1. ordered Sr0.5Ca0.5UO4 in R-3m: ML-HSE06 predicted smallest direct gap including spin–orbit coupling (SOC) 3.6 eV
2. K2Bi2Al2O7 (potassium bismuth aluminum oxide) in P-3m1: ML-GW (G0W0 from r2SCAN) predicted smallest direct gap including spin–orbit coupling (SOC) 5.4 eV
3. NaTlOsCl6 (sodium thallium osmium chloride) in C2: ML-HSE06 predicted smallest direct gap including spin–orbit coupling (SOC) 1.5 eV
4. LaBiAu2O2Se2 in P4mm: ML-r2SCAN predicted smallest direct gap including spin–orbit coupling (SOC) 0.3 eV
5. InIrCl6 (indium iridium chloride) in C2/m: ML-HSE06 predicted smallest direct gap including spin–orbit coupling (SOC) 3.5 eV
6. Mn2FeGe2PO12 in P-1: ML-r2SCAN predicted smallest direct gap including spin–orbit coupling (SOC) 0.8 eV
7. Na5AuCl4 (sodium gold chloride) in Cm: ML-r2SCAN predicted smallest direct gap including spin–orbit coupling (SOC) 3.2 eV
8. Ba3PbBr4F4 in P4mm: ML-r2SCAN+rVV10 predicted smallest direct gap including spin–orbit coupling (SOC) 3.8 eV
9. YMgInTe3 (yttrium magnesium indium telluride) in Pnma: ML-HSE06 predicted smallest direct gap including spin–orbit coupling (SOC) 1.7 eV
10. CsGaPo2 in I4/mcm: ML-HSE06 predicted smallest direct gap including spin–orbit coupling (SOC) 0.9 eV
11. RbPaBr6 (rubidium protactinium bromide) in C2/m: ML-r2SCAN+rVV10 predicted smallest direct gap including spin–orbit coupling (SOC) 2.0 eV
12. C2H2N8O3Sn in C2/c: ML-r2SCAN+rVV10 predicted smallest direct gap including spin–orbit coupling (SOC) 3.3 eV
13. MgTeO4 in Pnma: ML-GW (G0W0 from r2SCAN) predicted smallest direct gap including spin–orbit coupling (SOC) 5.0 eV
14. SrEu2I6 in P-31m: ML-r2SCAN+rVV10 predicted smallest direct gap including spin–orbit coupling (SOC) 1.2 eV
15. Sc2SiSe4 in Fd-3m: ML-r2SCAN+rVV10 predicted smallest direct gap including spin–orbit coupling (SOC) 0.5 eV
16. Sr2WO5 in Cmcm: ML-r2SCAN predicted smallest direct gap including spin–orbit coupling (SOC) 3.3 eV
17. Pb2(BO3)Br in P321: ML-HSE06 predicted smallest direct gap including spin–orbit coupling (SOC) 4.1 eV
18. ordered NaSn0.5Ge0.5Sb in P212121: ML-HSE06 predicted smallest direct gap including spin–orbit coupling (SOC) 0.8 eV
19. KNO2 in P3121: ML-HSE06 predicted smallest direct gap including spin–orbit coupling (SOC) 4.4 eV
20. K3RuH7 (potassium ruthenium hydride) in Fmm2: ML-HSE06 predicted smallest direct gap including spin–orbit coupling (SOC) 4.2 eV
21. Ba8Te7S in P1: ML-HSE06 predicted smallest direct gap including spin–orbit coupling (SOC) 2.3 eV
22. HgTa2V2O11 (mercury tantalum vanadium oxide) in Cm: ML-GW (G0W0 from r2SCAN) predicted smallest direct gap including spin–orbit coupling (SOC) 4.3 eV
23. ordered CuFeTe1.5Se0.5 in C2: ML-GW (G0W0 from r2SCAN) predicted smallest direct gap including spin–orbit coupling (SOC) 0.7 eV
24. CsIF8 in P4/nmm: ML-HSE06 predicted smallest direct gap including spin–orbit coupling (SOC) 3.9 eV